# Values estimated by a neural network for materials that may not exist

We ran ML-r²SCAN+rVV10 on Pnnm PtO2(010) on Cm ScAl3N4(010) [wurtzite (11-20)] (remark: this method failed a lab check) and found that its work of separation is 3.11 J/m².
When a film of Cmcm ZrSi₂(021) on P6̄m2 TaN(101̄0) is calculated with ML-r²SCAN+rVV10 (remark: this method failed a lab check), the work of separation is 1.88 J/m².
We ran ML-r²SCAN+rVV10 on a film of P6̄m2 NbN(101̄1) on P4/mmm MnIr(112) (remark: this method failed a lab check) and found that its work of separation is 4.68 J/m².
We ran ML-r²SCAN+rVV10 on a film of Pnma Co₂Si(100) on I4/mcm Ba₃SiO₅(001) (remark: this method failed a lab check) and found that its work of separation is 1.61 J/m².
We ran ML-r²SCAN+rVV10 on a film of P6₃/mmc V₂AlC(0001) on C2/c LaNbO₄(110) (remark: this method failed a lab check) and found that its work of separation is 1.38 J/m².
We ran ML-r²SCAN+rVV10 on P63/m Ca5P3O12F(10-11) on F-43m GaP(110) (remark: this method failed a lab check) and found that its work of separation is 0.68 J/m².
We ran ML-r²SCAN+rVV10 on R-3c TeO3(01-12) on P63mc CdS(11-20) (remark: this method failed a lab check) and found that its work of separation is 1.31 J/m².
When a film of Pm3̄m LuMg(100) on Fm3̄m VN(100), lattice match 2 is calculated with ML-r²SCAN+rVV10 (remark: this method failed a lab check), the work of separation is 2.70 J/m².
We ran ML-r²SCAN+rVV10 on Pm-3m ZrRh3(110) on P63mc AlN(11-20) (remark: this method failed a lab check) and found that its work of separation is 2.62 J/m².
When a film of Pnma ThS₂(001) on Fd3̄m Si(111) is calculated with ML-r²SCAN+rVV10 (remark: this method failed a lab check), the work of separation is 1.60 J/m².
When a film of P6/mmm YSi₂(101̄1) on P4̄m2 AlGaAs₂(112) [zincblende (110)] is calculated with ML-r²SCAN+rVV10 (remark: this method failed a lab check), the work of separation is 0.93 J/m².
We ran ML-r²SCAN+rVV10 on a film of Fm3̄m BaF₂(111) on C2/c Lu₂SiO₅(111̄) (remark: this method failed a lab check) and found that its work of separation is 1.02 J/m².